Surrogate-model predictions for materials that may not exist (not first-principles results).

formula, symmetry, method, ΔHf [eV atom⁻¹]
Zr2CeN3, #31, ML-r²SCAN, -1.84
Li16Na16SiO3(TeO3)15, #143, ML-r²SCAN, -1.71
RbBeF3, #62, ML-r²SCAN, -3.41
Ca2Y3AlCu3Ge5, Pm-3m, ML-LDA, -0.65